Machine-learning estimates for materials that may not exist.

| crystal | symmetry | functional | predicted E_gap [eV] |
|---|---|---|---|
| monoclinic In₂W₂O₅ (indium tungsten oxide) | P2₁, monoclinic | ML-r2SCAN meta-GGA | 0.0 |